As2Zn (space group P43212), As-site Ge (GeAs), optimal growth conditions for forming the defect / ML-r²SCAN with HSE06 band edges (remark: further charges may be stable) / energy of defect formation with the Fermi level at the gap centre: 0.7 eV